MgHg$_{2}$Pd$_{3}$F$_{12}$ (P2$_{1}$, No. 4), at T = 300 K
functional: ML-r2SCAN+U
lattice thermal conductivity without isotope scattering: 1.07 W/mK